Estimated by a model fitted to DFT

Compound & System & Theory & Result \\
\hline
wurtzite GaN & Hf on Ga's site next to S on N's site & ML-estimated HSE06 & energy gain upon Hf_Ga(+1) + S_N(+1) → Hf_Ga–S_N(+2) -0.75 eV \\
monoclinic HfO2 & tellurium at an oxygen site paired with an extra, interstitial nitrogen atom & ML-HSE06 & binding energy of the complex formed via Te_O(0) + N_i(-1) → Te_O–N_i(-1) 0.54 eV \\